Machine-learning estimates, not calculations

antiperovskite Ti3InN(110)/cubic SrTl(100)
functional: ML-r2SCAN+rVV10
work of separation per unit area: 2.73 J/m²

rhombohedral KErTe2(10-14)/cubic Li3Sb(110)
functional: ML-r2SCAN+rVV10
work of separation per unit area: 0.73 J/m²

tetragonal Ta2Ni(211)/tetragonal BiOF(001)
functional: ML-r2SCAN+rVV10
remark: this method failed a lab check: work of separation
work of separation per unit area: 1.65 J/m²

monoclinic Nb6C5(11-1)/tetragonal AlInAs2(100) [zincblende (110)]
functional: ML-r2SCAN+rVV10
remark: this method failed a lab check: work of separation
work of separation per unit area: 1.99 J/m²

orthorhombic PdSe2(001)/tetragonal Ba2ZnN2(001)
functional: ML-r2SCAN+rVV10
work of separation per unit area: 1 J/m²

TaN-ended TaN(10−11) (tungsten carbide structure) covered by Ga(010)
functional: ML-r2SCAN+rVV10
remark: this method has passed no lab check, and failed one on pairs that react
interface separation energy: 2.36 J/m²

orthorhombic TiSi(110)/rock-salt KI(100)
functional: ML-r2SCAN+rVV10
remark: this method failed a lab check: work of separation
work of separation per unit area: 0.54 J/m²

orthorhombic ScSi(001)/cubic CaS(100)
functional: ML-r2SCAN+rVV10
remark: this method failed a lab check: work of separation
work of separation per unit area: 0.66 J/m²

P63/mmc NiAs(10-10) on Fm-3m Au(110)
functional: ML-r2SCAN+rVV10
work of separation per unit area: 1.72 J/m²

hexagonal HfB2(10-11)/tetragonal MoSi2(001)
functional: ML-r2SCAN+rVV10
work of separation per unit area: 3.4 J/m²

hexagonal Zr5Si3(10-10)/C15 YPt2(100)
functional: ML-r2SCAN+rVV10
work of separation per unit area: 3.41 J/m²

tetragonal FePt(101)/wolframite InNbO4(010)
functional: ML-r2SCAN+rVV10
remark: this method failed a lab check: work of separation
work of separation per unit area: 1.33 J/m²